- As2BaCa2 (space group #164): ML-r²SCAN+rVV10 mh 1.58 m₀